Surrogate-model predictions

Crystal & Symmetry & Case & Method & Result \\
\hline
alpha-quartz SiO2 & P3221 & Mg on Si's site next to Sr on Si's site & surrogate HSE06 & E_bind for Mg_Si^{-2} + Sr_Si^{-2} ⇌ (Mg_Si-Sr_Si)^{-4} (energy cost of separating the pair) -2.19 eV \\
wurtzite AlN & P63mc & Ga on N's site next to In on Al's site & ML-HSE06 & E_bind for Fermi energy at mid-gap (energy cost of separating the pair) 0.16 eV \\
Si2N2O & Cmc21 & carbon replacing oxygen complexed with lanthanum replacing silicon (C_O–La_Si) & estimated HSE06 & E_bind for C_O^{-1} + La_Si^{-1} ⇌ (C_O-La_Si)^{-2} (energy cost of separating the pair) -0.91 eV \\
4H-SiC & P63mc & magnesium replacing silicon complexed with a nitrogen interstitial defect (Mg_Si–N_i) & ML-estimated HSE06 & E_bind for Mg_Si^{-2} + N_i^{0} ⇌ (Mg_Si-N_i)^{-2} (energy cost of separating the pair) 0.53 eV \\
alpha-CaF2 & - & manganese interstitial defect complexed with a nitrogen interstitial defect (Mn_i–N_i) & ML-predicted HSE06 & E_bind for Mn_i^{+3} + N_i^{+2} ⇌ (Mn_i-N_i)^{+5} (energy cost of separating the pair) -1.77 eV \\
wurtzite ZnO & P63mc & Nb on Zn's site next to interstitial Co & ML-predicted HSE06 & E_bind for neutral pair from neutral constituents (energy cost of separating the pair) -0.28 eV \\
c-In2O3 & - & oxygen vacancy complexed with a fluorine interstitial defect (V_O–F_i) & estimated HSE06 & E_bind for V_O^{+2} + F_i^{-1} ⇌ (V_O-F_i)^{+1} (energy cost of separating the pair) 1.51 eV \\
InGaZnO4 & P2/m & gallium vacancy complexed with an oxygen interstitial (V_Ga–O_i), ordered alloy & ML-predicted HSE06 & E_bind for V_Ga^{-2} + O_i^{0} ⇌ (V_Ga-O_i)^{-2} (energy cost of separating the pair) 1.55 eV \\